Values estimated by a neural network for possibly hypothetical materials:

formula & space group & method & maximum atomic magnetic moment μ_max [Bohr magnetons] \\
\hline
Hf4V5NbSn2 & Amm2 & ML-r2SCAN & 1.56 \\
triclinic IrPdSr2F8 & No. 2 & ML-HSE06 & 0.76 \\